Machine-learning estimates, not calculations

At the ML-r2SCAN+rVV10 level, a K(100)/Y3TaO7(010) stack (remark: this method failed a lab check: work of separation) shows a work of separation of 0.9 J/m². According to ML-r2SCAN+rVV10, a CaMg2Sb2(0001)/K3Sb(0001) stack has a work of separation of 0.5 J/m².